compound; space group; theory; remark; result
rhombohedral Hf6AlN; #148; ML-DFT-r2SCAN; -; energy of cohesion 6.39 eV/atom
tetragonal BaPd2GaAl; #129; ML-DFT-r2SCAN; -; r.m.s. Fermi speed 5.48 ×10⁵ m/s
orthorhombic WNbIr2; #63; ML-DFT-r2SCAN; -; formation energy per atom including spin-orbit coupling -0.45 eV/atom
rhombohedral ordered BaCdPoSe0.125S0.875; #166; ML-HSE06+D3; -; atomic volume 31.7 Å^3/atom
RbI (100)/La2Zr2O7 (110); -; ML-r2SCAN+rVV10 with HSE06 band edges; -; E_c(RbI) - E_c(La2Zr2O7) -0.26 eV
orthorhombic Tb4O4Te3; #38; ML-r2SCAN+SOC; -; spin-splitting parameter α of the valence band 0.1812 eV Å
Y2In/GaAs (001) contact; -; ML-r2SCAN with HSE06 band edges; this method failed a lab check; hole barrier height 0.98 eV
Ca10Cu2SiPd2Au5; Pmm2; ML-DFT-r2SCAN; -; calculated density 6.08 g cm⁻³